In place of calculations or measurements, all entries below give a machine-learned model's estimate of what the named method would yield. Some random noise has been added.

Result for a defect pair of an interstitial W atom and O on the Te site in cadmium telluride (CdTe), ML-HSE06 level, binding energy (positive if they attract) (between neutral defects): about 2.5 eV.
As for the F–Sn complex (F_{i}–Sn_{Ge}) in Ge, the binding energy (positive if they attract) (between neutral defects) with ML-HSE06 comes out at 1.2 eV.
Q: What is the ML-HSE06 binding energy E_b (neutral defects, positive if bound) for As substituting for Sb paired with the Mn interstitial (As(Sb)–Mn(i)) in zincblende GaSb (No. 216)? A: 0.4 eV.
ML-HSE06 puts the E<sub>b</sub> (energy released on pairing) for neutral defects for sulfur on the oxygen site neighboring iron on the yttrium site in cubic Y<sub>2</sub>O<sub>3</sub> (Ia-3) at about 1.7 eV.
In this work, the binding energy Eb (positive means attraction) for neutral pair from neutral constituents for Cr on Zr's site next to interstitial N in monoclinic ZrO2 (P21/c) at the ML-HSE06 level is about 2.1 eV.
Result for the As(O)–Ge(Si) center in alpha-quartz silica (#154), ML-HSE06 level, binding energy (positive if they attract) (between neutral defects): 0.1 eV.
The table lists the ML-r2SCAN interface segregation energy (lowest-energy interface site minus semiconductor bulk site) for an interstitial sodium atom at the plane of contact between YNi (relaxed from COD 2106095) and Si(100) (remark: an idealized interface) as about -1.0 eV.
Entry for the complex formed by substitutional titanium and substitutional barium in Si: ML-HSE06 pairing energy (energy released on pairing) for neutral pair from neutral constituents = 2.9 eV.
The ML-HSE06 data give the binding energy of the complex (neutral pair from neutral constituents, positive = bound) for the vacancy-S pair (VO–SO) in HfZrO4 (Pc, no. 7, an ordered alloy) as 0.5 eV.
